# Approximate values from a learned model for known or invented materials

Compound & Theory & Remark & Result \\
\hline
In0.5Al0.5As0.75P0.25/In0.25Ga0.75As0.25Sb0.75 on InAs(001) & ML-HSE06 with spin–orbit coupling & this method failed a lab check & conduction band offset (second layer relative to the first layer) -0.13 eV \\
amorphous SiO$_2$/HfO$_2$ with a mixed-oxide dipole layer (75% Po, 25% Zr) & ML-DFT-r2SCAN & a learned potential made the glass; this method failed a lab check; the HfO2 is largely crystalline & ΔVt -0.782 V \\
Fm-3m NaI(110)/I4/mcm Zr$_2$W(110) interface & ML-r2SCAN+rVV10 & this method failed a lab check & work of separation 0.96 J/m² \\
RuAl(110) on Sb2O3(100) (valentinite structure) & ML-r2SCAN+rVV10 with HSE06 band edges & - & Schottky barrier Φ$_n$ 1.22 eV \\